Estimates for ideal, clean interfaces

* β-Mo$_2$N(001)/cubic PbTiO$_3$(100) interface: estimated r2SCAN+rVV10 (remark: this method failed a lab check: work of separation) ideal work of separation (W$_{sep}$) 2.23 J/m2
* C15 ScNi$_2$(110)/cubic Mo$_3$Ge(100) interface: estimated r2SCAN+rVV10 ideal work of separation (W$_{sep}$) 4.38 J/m2
* Pbcn V2C(110) on Im-3m Li(100): estimated r2SCAN+rVV10 ideal work of separation (W$_{sep}$) 2.08 J/m2
* tetragonal Nb$_4$O$_5$(100)/bcc Ta(100) interface: estimated r2SCAN+rVV10 ideal work of separation (W$_{sep}$) 4.26 J/m2
* hcp Er(0001)/tetragonal ZrO$_2$(100) interface: estimated r2SCAN+rVV10 (remark: this method failed a lab check: work of separation) ideal work of separation (W$_{sep}$) 2.08 J/m2
* cubic TiRu(110)/tetragonal AgInSe$_2$(110) interface: estimated r2SCAN+rVV10 (remark: this method failed a lab check: work of separation) ideal work of separation (W$_{sep}$) 2.27 J/m2
* Pm-3m VRh3(110) on R-3m Sb2Te2Se(0001): estimated r2SCAN+rVV10 (remark: this method failed a lab check: work of separation) ideal work of separation (W$_{sep}$) 1.91 J/m2
* hexagonal AuSn(10$\bar{1}$1)/orthorhombic Na$_2$PtO$_2$(011) interface: estimated r2SCAN+rVV10 (remark: this method failed a lab check: work of separation) ideal work of separation (W$_{sep}$) 0.84 J/m2
* hexagonal SrIn$_2$P$_2$(0001)/rhombohedral InSe(0001) interface: estimated r2SCAN+rVV10 ideal work of separation (W$_{sep}$) 0.69 J/m2
* cubic Ar(110)/rhombohedral Al$_2$O$_3$(01$\bar{1}$2) interface: estimated r2SCAN+rVV10 ideal work of separation (W$_{sep}$) 0.14 J/m2
* I4/mmm ZrH2(101) on Pbcn V2C(110): estimated r2SCAN+rVV10 ideal work of separation (W$_{sep}$) 3 J/m2
* hexagonal YB$_2$(10$\bar{1}$1)/cubic ZrN(100) interface: estimated r2SCAN+rVV10 ideal work of separation (W$_{sep}$) 1.89 J/m2
* trigonal SrMg$_2$As$_2$(0001)/hexagonal CdSe(0001)B interface: estimated r2SCAN+rVV10 ideal work of separation (W$_{sep}$) 0.89 J/m2
* trigonal MgCl$_2$(0001)/cubic Rb$_2$O(111) interface: estimated r2SCAN+rVV10 ideal work of separation (W$_{sep}$) 0.23 J/m2
* Pm-3m TiRu(111) on P63/mmc Ti2AlN(0001): estimated r2SCAN+rVV10 ideal work of separation (W$_{sep}$) 4.78 J/m2
* tetragonal ZrO$_2$(001)/trigonal CaSb$_2$O$_6$(10$\bar{1}$2) interface: estimated r2SCAN+rVV10 ideal work of separation (W$_{sep}$) 1.59 J/m2
* Fm-3m Ir(100) on I-42d CuGaSe2(110): estimated r2SCAN+rVV10 (remark: this method failed a lab check: work of separation) ideal work of separation (W$_{sep}$) 2.72 J/m2
* cubic LaRu$_2$(100)/orthorhombic Rh$_2$O$_3$(100) interface: estimated r2SCAN+rVV10 (remark: this method failed a lab check: work of separation) ideal work of separation (W$_{sep}$) 3.74 J/m2
* L12 ScRh$_3$(111)/trigonal Ho$_2$O$_2$Se(0001) interface: estimated r2SCAN+rVV10 (remark: this method failed a lab check: work of separation) ideal work of separation (W$_{sep}$) 1.83 J/m2
* tetragonal SrNb$_4$O$_6$(001)/trigonal PtS$_2$(0001) interface: estimated r2SCAN+rVV10 (remark: this method failed a lab check: work of separation) ideal work of separation (W$_{sep}$) 1.35 J/m2
* Pb(001)–Zr-terminated Zr$_2$SnC(0001) (211 MAX structure) interface: estimated r2SCAN+rVV10 (remark: this method has passed no lab check, and failed one on pairs that react) separation work 2.54 J/m2
* orthorhombic IrGe(001)/cubic YSb(100) interface: estimated r2SCAN+rVV10 ideal work of separation (W$_{sep}$) 1.6 J/m2
* B2 TbMg(110)/fcc Co(110) interface: estimated r2SCAN+rVV10 ideal work of separation (W$_{sep}$) 3.23 J/m2
* tetragonal TiAl$_3$(101)/antifluorite K$_2$S(111) interface: estimated r2SCAN+rVV10 (remark: this method failed a lab check: work of separation) ideal work of separation (W$_{sep}$) 0.65 J/m2
* β-Ta$_2$N(0001)/tetragonal HgCdTe$_2$(001) [zincblende (100)] interface: estimated r2SCAN+rVV10 (remark: this method failed a lab check: work of separation) ideal work of separation (W$_{sep}$) 2.34 J/m2
* hexagonal Re(10$\bar{1}$0)/tetragonal Ba$_2$Nb$_5$O$_9$(001) interface: estimated r2SCAN+rVV10 ideal work of separation (W$_{sep}$) 1.98 J/m2
* orthorhombic antiperovskite Sr$_3$SiO(100)/cubic CdS(110) interface: estimated r2SCAN+rVV10 ideal work of separation (W$_{sep}$) 1.51 J/m2
* tetragonal HfH$_2$(101)/trigonal V$_6$C$_5$(0001) interface: estimated r2SCAN+rVV10 ideal work of separation (W$_{sep}$) 4.28 J/m2
* CuAu(101) on B-ended Mo2B(001) (CuAl2 structure): estimated r2SCAN+rVV10 (remark: this method has passed no lab check, and failed one on pairs that react) separation work 3.16 J/m2
* monoclinic BaBiO$_3$(111)/antiperovskite Na$_3$OCl(110) interface: estimated r2SCAN+rVV10 ideal work of separation (W$_{sep}$) 1.02 J/m2
* WC-type MoP(0001)/cubic RbCl(100) interface: estimated r2SCAN+rVV10 (remark: this method failed a lab check: work of separation) ideal work of separation (W$_{sep}$) 0.51 J/m2
* trigonal TiTe$_2$(0001)/rhombohedral NaHoS$_2$(10$\bar{1}$1) interface: estimated r2SCAN+rVV10 (remark: this method failed a lab check: work of separation) ideal work of separation (W$_{sep}$) 0.25 J/m2